Neural-network predictions for materials that may not exist (not first-principles results).

ML-DFT (r2SCAN) predicts that Mg4Pd3Au (P4/mmm) (remark: probably metallic, and in good metals electrons carry most of the heat) has a minimal lattice thermal conductivity (k_min) of 0.72 W/(m·K).
ML-DFT (r2SCAN) predicts that Cu2GeS3 (Fdd2) has a minimal lattice thermal conductivity (k_min) of 0.9 W/(m·K).
ML-DFT (r2SCAN) gives Y3Ir4Ru2 (C2/m) (remark: probably metallic, and in good metals electrons carry most of the heat) a minimal lattice thermal conductivity (k_min) of 0.72 W/(m·K).
ML-DFT (r2SCAN) predicts that SrCa8Sn5Pt (P4/mmm) (remark: probably metallic, and in good metals electrons carry most of the heat) has a minimal lattice thermal conductivity (k_min) of 0.49 W/(m·K).